# Neural-network predictions for known or invented materials

CoCrBO4 [Pnma, no. 62] | ML-r2SCAN+U | highest zone-center longitudinal optical phonon frequency: 1129 cm-1
ordered GeSe1.5Te0.5 [Cm, no. 8] | ML-r2SCAN+rVV10 | highest zone-center longitudinal optical phonon frequency: 321 cm-1
Ca2CuFeO3S [P4/nmm, no. 129] | ML-DFT-r2SCAN | highest zone-center longitudinal optical phonon frequency: 734 cm-1
Ag2LaAlSe2S2 [C2, no. 5] | ML-DFT-r2SCAN | highest zone-center longitudinal optical phonon frequency: 450 cm-1
Pm2Si2O7 [C2/m, no. 12] | ML-DFT-r2SCAN | highest zone-center longitudinal optical phonon frequency: 1132 cm-1
ordered AgInTe1.5Se0.5 [C2, no. 5] | ML-r2SCAN+rVV10 | highest zone-center longitudinal optical phonon frequency: 203 cm-1
Cu2ZnSiSe2S2 [C2] | ML-DFT-r2SCAN | highest zone-center longitudinal optical phonon frequency: 502 cm-1
NaCaMn2(HPO4)2(PO4) [C2/c, no. 15] | ML-r2SCAN+U | highest zone-center longitudinal optical phonon frequency: 2702 cm-1
TlBiO3 [R3c, no. 161] | ML-DFT-r2SCAN | highest zone-center longitudinal optical phonon frequency: 562 cm-1
AsO(NbO4) [C2/c, no. 15] | ML-DFT-r2SCAN | highest zone-center longitudinal optical phonon frequency: 1017 cm-1
CdGa2Se4 [I-4, no. 82] | ML-DFT-r2SCAN | highest zone-center longitudinal optical phonon frequency: 270 cm-1
Nb4Co5Bi5 [I-4] | ML-DFT-r2SCAN | highest zone-center longitudinal optical phonon frequency: 296 cm-1
La2BiAuS6 [P1, no. 1] | ML-r2SCAN+rVV10 | highest zone-center longitudinal optical phonon frequency: 355 cm-1
Sr3P4 [Fdd2, no. 43] | ML-r2SCAN+rVV10 | highest zone-center longitudinal optical phonon frequency: 409 cm-1
Zn6Si3Sb4As10 [P2_1/m, no. 11] | ML-DFT-r2SCAN | highest zone-center longitudinal optical phonon frequency: 424 cm-1
ordered Al2Zn0.5Cd0.5Te4 [Pccn, no. 56] | ML-r2SCAN+rVV10 | highest zone-center longitudinal optical phonon frequency: 366 cm-1
Cu2HgSiSe2Br2 [C2] | ML-DFT-r2SCAN | highest zone-center longitudinal optical phonon frequency: 476 cm-1
SmHfF7 [P2_1, no. 4] | ML-DFT-r2SCAN | highest zone-center longitudinal optical phonon frequency: 643 cm-1
NaScGeO4 [Pnma, no. 62] | ML-DFT-r2SCAN | highest zone-center longitudinal optical phonon frequency: 870 cm-1
Ba3TeS2 [P-3m1, no. 164] | ML-r2SCAN+rVV10 | highest zone-center longitudinal optical phonon frequency: 238 cm-1
EuBi2RuO6 [Pnma, no. 62] | ML-DFT-r2SCAN | highest zone-center longitudinal optical phonon frequency: 637 cm-1
Mg3Ti3Ga6Ge3N16 [P1, no. 1] | ML-DFT-r2SCAN | highest zone-center longitudinal optical phonon frequency: 851 cm-1
Ac2Si2O7 [Pnma, no. 62] | ML-DFT-r2SCAN | highest zone-center longitudinal optical phonon frequency: 1062 cm-1
Zn3Sn2P4Te [P222_1, no. 17] | ML-DFT-r2SCAN | highest zone-center longitudinal optical phonon frequency: 366 cm-1